Machine-learning estimates, not calculations

HfC (100) (Fm3̄m)/MgSiN₂ (100) (Pna2₁) junction
functional: estimated r2SCAN+rVV10
remark: this method failed a lab check: work of separation
work of interfacial separation: 1.6 J m-2

DyH₂ (111) (Fm3̄m)/CoGa (110) (Pm3̄m) junction
functional: estimated r2SCAN+rVV10
work of interfacial separation: 2.2 J m-2

Ge₂ON₂ (110) (Cmc2₁)/MgBr₂ (0001) (P3̄m1) junction
functional: estimated r2SCAN+rVV10
work of interfacial separation: 0.2 J m-2

Fe (110)–Ta₂C (011̄2) interface
functional: estimated r2SCAN+rVV10
remark: this method has passed no lab check, and failed one on pairs that react
work of separation (WoS): 4.2 J m-2

NiAl(110) on NbO(110) (niobium monoxide structure)
functional: estimated r2SCAN+rVV10
remark: this method has passed no lab check, and failed one on pairs that react
work of separation (WoS): 2.7 J m-2

ZrN (100) (Fm3̄m)/V₃Ge (110) (Pm3̄n) junction
functional: estimated r2SCAN+rVV10
work of interfacial separation: 3.9 J m-2

Cr (100) (Im3̄m)/HfH₂ (101) (I4/mmm) junction
functional: estimated r2SCAN+rVV10
work of interfacial separation: 2.8 J m-2

InAs (110) (F4̄3m)/KSnAs (101̄0) (P6₃mc) junction
functional: estimated r2SCAN+rVV10
work of interfacial separation: 0.6 J m-2

P-6m2 MoC(10-10) on P42/mnm MnO2(100)
functional: estimated r2SCAN+rVV10
remark: this method failed a lab check: work of separation
work of interfacial separation: 2 J m-2

Pnma Co2Si(100) on C2/c BiO2(111)
functional: estimated r2SCAN+rVV10
remark: this method failed a lab check: work of separation
work of interfacial separation: 4 J m-2

Nb₅B₆ (010) (Cmmm)/Zr₂Si (101) (I4/mcm) junction
functional: estimated r2SCAN+rVV10
work of interfacial separation: 4.1 J m-2

LaRh (001) (Cmcm)/CaIn₂P₂ (0001) (P6₃/mmc) junction
functional: estimated r2SCAN+rVV10
remark: this method failed a lab check: work of separation
work of interfacial separation: 2.2 J m-2